Estimated by a model fitted to DFT

At the ML-predicted HSE06 level, N on the C site neighboring In on the C site in 4H-SiC shows a complex binding energy for In_C[+] + N_C[+] ⇌ (In_C-N_C)[2+] (positive if bound) of 0.1 eV.

According to ML-HSE06, interstitial N neighboring Si on a lattice site in Ge has a complex binding energy for Fermi level at the conduction band minimum (positive if bound) of 0.54 eV.

At the ML-estimated HSE06 level, F on O's site next to interstitial Na in monoclinic HfO2 [P21/c] shows a complex binding energy for neutral defects (positive if bound) of 0.7 eV.

According to estimated HSE06, Ti on the Zn site neighboring F on the O site in InGaZnO4 [P2/m, monoclinic] (ordered alloy) has a complex binding energy for F_O[+] + Ti_Zn[2+] ⇌ (F_O-Ti_Zn)[3+] (positive if bound) of -0.77 eV.

According to ML-predicted HSE06, interstitial N neighboring Mg on the Zr site in HfZrO4 [Pc, monoclinic] (ordered alloy) has a complex binding energy for Fermi level at the host's own trapped hole's level (positive if bound) of 0.32 eV.

At the ML-predicted HSE06 level, Hf on B's site next to interstitial C in BN [F-43m] shows a complex binding energy for neutral defects (positive if bound) of 3.18 eV.

According to ML-estimated HSE06, the O self-interstitial neighboring N on the O site in alpha-quartz SiO2 has a complex binding energy for neutral defects (positive if bound) of 2.02 eV.

At the ML-HSE06 level, In on the Zr site neighboring C on the O site in monoclinic ZrO2 [P21/c, monoclinic] shows a complex binding energy for C_O[+] + In_Zr[-] ⇌ (C_O-In_Zr)[0] (positive if bound) of 0.71 eV.